Estimated by a model fitted to DFT

Formula; Symmetry; System; Theory; Result
hafnon (hafnium silicate); -; Ge_Hf-Mo_Si complex; ML-estimated hybrid DFT (HSE06); binding energy E_b (isolated defects minus complex) for Fermi level in the middle of the gap 0.44 eV
ZnO (zinc oxide); -; Ca_Zn-H_i complex; ML-predicted hybrid DFT (HSE06); binding energy E_b (isolated defects minus complex) for neutral defects 0.23 eV
h-boron nitride; -; Ti_B-B_i complex; ML-predicted hybrid DFT (HSE06); binding energy E_b (isolated defects minus complex) for Fermi level at the conduction band minimum 1.9 eV
alpha-SnO; P4/nmm; C on O's site next to Ge on Sn's site; surrogate hybrid DFT (HSE06); binding energy E_b (isolated defects minus complex) for neutral defects 0.38 eV
zinc-blende GeSi; -; B_Ge-Zn_Ge complex, ordered mixed crystal; ML-estimated hybrid DFT (HSE06); binding energy E_b (isolated defects minus complex) for B_Ge^{-} + Zn_Ge^{2-} ⇌ (B_Ge-Zn_Ge)^{3-} -0.54 eV
monoclinic ZrO2; P21/c; Fe on Zr's site next to Nb on Zr's site; estimated hybrid DFT (HSE06); binding energy E_b (isolated defects minus complex) for Fe_Zr^{2-} + Nb_Zr^{0} ⇌ (Fe_Zr-Nb_Zr)^{2-} 0.11 eV
monoclinic hafnium oxide; #14; Be_Hf-P_Hf complex; estimated hybrid DFT (HSE06); binding energy E_b (isolated defects minus complex) for Fermi level at the conduction band minimum -0.48 eV
ceria (CeO2); #225; N_O-V_O complex; ML-predicted hybrid DFT (HSE06); binding energy E_b (isolated defects minus complex) for N_O^{-} + V_O^{+} ⇌ (N_O-V_O)^{0} 0.41 eV
Si (silicon); -; Te_Si-Fe_i complex; ML-predicted hybrid DFT (HSE06); binding energy E_b (isolated defects minus complex) for Te_Si^{+} + Fe_i^{0} ⇌ (Te_Si-Fe_i)^{+} 0.31 eV
α-alumina; #167; C_Al-Sc_Al complex; ML-estimated hybrid DFT (HSE06); binding energy E_b (isolated defects minus complex) for C_Al^{+} + Sc_Al^{0} ⇌ (C_Al-Sc_Al)^{+} 0.57 eV
InGaZnO4 (IGZO); #10; Al_In-Na_Zn complex, ordered mixed crystal; ML-estimated hybrid DFT (HSE06); binding energy E_b (isolated defects minus complex) for Al_In^{0} + Na_Zn^{-} ⇌ (Al_In-Na_Zn)^{-} 0.15 eV
bixbyite indium oxide; #206; Cu_In-Cu_i complex; ML-estimated hybrid DFT (HSE06); binding energy E_b (isolated defects minus complex) for neutral defects 3.47 eV
AlN (aluminum nitride); -; Ag_Al-Se_N complex; estimated hybrid DFT (HSE06); binding energy E_b (isolated defects minus complex) for Ag_Al^{+} + Se_N^{+} + h⁺ ⇌ (Ag_Al-Se_N)^{3+} 2.01 eV
GaN (gallium nitride); -; Be_Ga-Na_Ga complex; ML-hybrid DFT (HSE06); binding energy E_b (isolated defects minus complex) for Fermi level in the middle of the gap -0.38 eV
4H-silicon carbide; #186; Be_Si-Sn_Si complex; ML-predicted hybrid DFT (HSE06); binding energy E_b (isolated defects minus complex) for Be_Si^{0} + Sn_Si^{0} ⇌ (Be_Si-Sn_Si)^{0} 0.22 eV
β-gallium oxide; #12; Nb_Ga-Sn_Ga complex; ML-hybrid DFT (HSE06); binding energy E_b (isolated defects minus complex) for Nb_Ga^{0} + Sn_Ga^{+} ⇌ (Nb_Ga-Sn_Ga)^{+} 0.02 eV